| crystal | space group | functional | static dielectric constant |
|---|---|---|---|
| NaCa2GaSe4 | P1 | ML-DFT (r2SCAN) | 12 |
| MnFeNbO6 | P42nm | ML-r2SCAN+U and HSE06 | 37 |
| Sr5LaAlHf3Ge2O18 | P3 | ML-DFT (r2SCAN) | 25 |
| ZnGaPO | Pca21 | ML-hybrid DFT (HSE06) | 11 |
| KAsTe2 | Cc | ML-r2SCAN and r2SCAN+rVV10 | 11 |
| Zr6Si2O15 | Cm | ML-DFT (r2SCAN) | 21 |
| K4LiMgTaTe2Se4 | C2/c | ML-r2SCAN+rVV10 | 8 |
| zinc hydroxyfluoride | P212121 | ML-DFT (r2SCAN) | 7 |
| ZnNiCr4O8 | F-43m | ML-r2SCAN+U and HSE06 | 9 |
| FrAgGe2N4O7 | Ccce | ML-DFT (r2SCAN) | 7 |
| TiBiSbO5 | P21/c | ML-r2SCAN and r2SCAN+rVV10 | 28 |
| Ge2Sb6Rh2O19 | P-31c | ML-DFT (r2SCAN) | 14 |
| BaLaKSe3 | Cmcm | ML-r2SCAN and r2SCAN+rVV10 | 12 |
| lanthanum borate | Pnma | ML-hybrid DFT (HSE06) | 14 |
| K2Na2NpO4 | C2/m | ML-r2SCAN and r2SCAN+rVV10 | 9 |
| BaGeO4 | I41/a | ML-DFT (r2SCAN) | 10 |
| Sr3GeSe4 | Pmm2 | ML-r2SCAN and r2SCAN+rVV10 | 28 |
| Tl3In3Al2S8 | Cc | ML-r2SCAN and r2SCAN+rVV10 | 24 |
| Ba3Zr3Sc2AlBi3O18 | P-1 | ML-DFT (LDA) | 29 |
| KHfO(AsO4) | C2/c | ML-DFT (r2SCAN) | 13 |
| AgGaGe2Se6 | Cc | ML-HSEsol | 9 |
| K2Ba4Ni5TeO18 | P-3m1 | ML-r2SCAN+U, with HSE06's ε∞ | 14 |
| Nd6Si4S17 | P-1 | ML-r2SCAN and PBEsol+U | 15 |
| cubic sodium molybdate | - | ML-hybrid DFT (HSE06) | 6.3 |
| AgGa(SO4)2 | C2/m | ML-r2SCANh | 8 |
| Ga2WN4 | Pna21 | ML-DFT (r2SCAN) | 12 |
| ZnHg3Te4 | I-42m | ML-r2SCAN and r2SCAN+rVV10 | 20 |
| calcium gallate | Pnma | ML-hybrid DFT (HSE06) | 15 |
| Li3Si2Bi3C4O18 | R-3 | ML-DFT (r2SCAN) | 18 |
| Na3ReO5 | P212121 | ML-r2SCAN0 | 7 |
| ZnMnS2 | P-4m2 | ML-DFT (r2SCAN) | 8 |
| Na4CuO3 | Cc | ML-r2SCAN+U and HSE06 | 8 |